Machine-learning estimates, not calculations

cubic TiTc(110) deposited on rhombohedral Ga2O3(0001)
functional: ML-estimated r²SCAN+rVV10
remark: this method failed a lab check: work of separation
work per unit area to separate the interface into two free surfaces: 2.2 J m-2

cubic Ag(110) deposited on hexagonal Zr2InN(0001)
functional: ML-estimated r²SCAN+rVV10
work per unit area to separate the interface into two free surfaces: 2.9 J m-2